ML estimates for materials that may not exist (not simulated directly)

Fe7Ti6Mg in R-3, (07-72) slab / ML-DFT-r2SCAN / work function: 3.76 eV
InAlAs (In content 43.75%)/InAlAs (In content 12.5%) interface on a (110) ZnS0.5Se0.5 substrate / ML-HSE06 + spin-orbit coupling (remark: this method failed a lab check) / hole barrier from the first layer into the second: 0.30 eV
Ba2ZrSe5 in C2/c, (111) surface / ML-r²SCAN+rVV10 / surface energy: 0.49 J/m2
Zn(0001) bonded to scheelite-type PbWO4(001) / ML-r²SCAN+rVV10 (remark: this method failed a lab check) / work of separation: 0.40 J/m²